Calculated results with some random noise added

approximate HSE06 predicts that Nb on Hf's site next to a vacancy of O in monoclinic HfO2 has a binding energy (attraction positive) for Nb_Hf(-1) + v_O(0) → Nb_Hf–v_O(-1) of 0.19 eV.
approximate HSE06 predicts that the nearest-neighbour configuration of a single Si atom replacing Hf and one O atom in an interstitial position in HfZrO4 (Pc) (an ordered alloy) has a thermodynamic 0/-2 level above the valence band of 2.2 eV.
approximate HSE06 gives the N_O-Ti_Hf complex in HfSiO4 (I41/amd) (remark: N_O–Ti_Hf(+5) may not be converged; N_O–Ti_Hf(+4) may not be converged; the host may rearrange around N_O–Ti_Hf(+4); the host may rearrange around N_O–Ti_Hf(+5)) a ε(+5/+4) referenced to the valence band edge of 0.09 eV.
approximate HSE06 gives B in interstitial configuration with charge +1 in SiC (4H) a rate-limiting migration barrier (within the (0 0 1) plane) of 1.22 eV.
approximate HSE06 gives the first-neighbour pair formed by substitutional Zn on the Ga site and a single Be atom replacing Ga in wurtzite GaN (remark: the host may rearrange around Be_Ga–Zn_Ga(+1)) a transition level below conduction band (+1/-1) of 2.74 eV.
approximate HSE06 predicts that Zn replacing a Si atom paired with interstitial Co in silicon has a stabilization energy of the pair in Zn_Si(-1) + Co_i(+1) → Zn_Si–Co_i(0) of 1.28 eV.
approximate r2SCAN gives the -2 state of Al-site Zr with an adjacent Al vacancy in Al2O3 (corundum) a migration barrier (in all three dimensions) of 2.95 eV.